Machine-learning estimates, not calculations

| Compound | Functional | Remark | Work of separation [J/m²] |
|---|---|---|---|
| orthorhombic Ag₃Sn(001) on a tetragonal IrO₂(100) substrate | ML-estimated r²SCAN+rVV10 | - | 1.65 |
| hexagonal WC(101̄1) on a cubic Ni(100) substrate | ML-estimated r²SCAN+rVV10 | - | 4.58 |
| La(111) on Pd2Si(10−11) (Fe2P structure) | ML-estimated r²SCAN+rVV10 | this method has passed no lab check, and failed one on pairs that react | 3.03 |
| tetragonal NbAs(103) on a monoclinic CoGe(001) substrate | ML-estimated r²SCAN+rVV10 | - | 2.74 |
| hexagonal Cd(101̄0) on an orthorhombic FeB(001) substrate | ML-estimated r²SCAN+rVV10 | - | 1.97 |
| hexagonal SrPd₅(101̄0) on a monoclinic Al₂O₃(100) substrate | ML-estimated r²SCAN+rVV10 | this method failed a lab check: work of separation | 0.94 |
| cubic Cr₃Si(100) on a hexagonal Ti₂AlN(101̄0) substrate | ML-estimated r²SCAN+rVV10 | - | 2.68 |
| hexagonal MoTe₂(0001) on a trigonal CaMg₂Sb₂(0001) substrate | ML-estimated r²SCAN+rVV10 | - | 0.37 |
| orthorhombic FeAl₆(001) on a monoclinic TaSe₃(001) substrate | ML-estimated r²SCAN+rVV10 | - | 1.31 |
| rhombohedral PtCoO₂(0001) on a cubic ThTe(110) substrate | ML-estimated r²SCAN+rVV10 | - | 4.69 |
| P6/mmm NdGa2(10-11) on P21/m Ir4Si5(10-1) | ML-estimated r²SCAN+rVV10 | - | 2.6 |
| Ir(001)/Ta₃N₅(110) | ML-estimated r²SCAN+rVV10 | this method failed its lab check | 2.49 |
| P4/mmm NbRu(101) on Pm-3n Mo3Ge(100) | ML-estimated r²SCAN+rVV10 | - | 4.72 |
| hexagonal Sc₅Ge₃(101̄0) on an orthorhombic Pt₃Ge₂(001) substrate | ML-estimated r²SCAN+rVV10 | - | 3.41 |
| Pm-3m Ti3AlC(110) on Im-3m Ta(111) | ML-estimated r²SCAN+rVV10 | - | 5.08 |
| tetragonal Pb₂ZrTiO₆(100) [perovskite (110)] on a cubic BaSnO₃(110) substrate | ML-estimated r²SCAN+rVV10 | - | 3.04 |
| hexagonal ZrTe(112̄0) on a trigonal Sm₂O₂S(0001) substrate | ML-estimated r²SCAN+rVV10 | this method failed a lab check: work of separation | 1.5 |
| orthorhombic YCuS₂(100) on a cubic MgO(100) substrate | ML-estimated r²SCAN+rVV10 | - | 0.39 |
| I-43d Th3P4(110) on F-43m CdS(110) | ML-estimated r²SCAN+rVV10 | - | 1.05 |
| P63/mcm Hf5Ge3(10-11) on P4/mmm NbIr(100) | ML-estimated r²SCAN+rVV10 | - | 4.89 |
| CoAl(110) on WB(112) (α-MoB structure) | ML-estimated r²SCAN+rVV10 | this method has passed no lab check, and failed one on pairs that react | 3.95 |
| cubic ZnTe(110) on an orthorhombic ThSe₂(100) substrate | ML-estimated r²SCAN+rVV10 | - | 0.21 |
| tetragonal Ti₅Si₄(100) on a tetragonal ZrSiO₄(100) substrate | ML-estimated r²SCAN+rVV10 | this method failed a lab check: work of separation | 1.59 |
| Zn(0001) on ReB2(10−10) (rhenium diboride structure) | ML-estimated r²SCAN+rVV10 | this method has passed no lab check, and failed one on pairs that react | 2.76 |
| monoclinic Ni₃Sn₄(201̄) on a rhombohedral CdCl₂(0001) substrate | ML-estimated r²SCAN+rVV10 | this method failed a lab check: work of separation | 0.32 |
| hexagonal Re(101̄0) on a cubic TiN(100) substrate | ML-estimated r²SCAN+rVV10 | - | 2.64 |
| orthorhombic Ag₅SbS₄(110) on a cubic SrCl₂(111) substrate | ML-estimated r²SCAN+rVV10 | - | 0.2 |
| hexagonal InGaO₃(0001) on a trigonal ZrSe₂(0001) substrate | ML-estimated r²SCAN+rVV10 | - | 0.22 |
| Pm-3m ScPt3(110) on Cmcm ScGe2(021) | ML-estimated r²SCAN+rVV10 | - | 3.75 |
| tetragonal V₅Si₃(101) on a rhombohedral GaF₃(011̄2) substrate | ML-estimated r²SCAN+rVV10 | this method failed a lab check: work of separation | 1.62 |
| cubic Au(110) on a monoclinic GdNbO₄(010) substrate | ML-estimated r²SCAN+rVV10 | this method failed a lab check: work of separation | 0.63 |
| orthorhombic CoGe₂(110) on a cubic Ag₃PO₄(110) substrate | ML-estimated r²SCAN+rVV10 | this method failed a lab check: work of separation | 1.77 |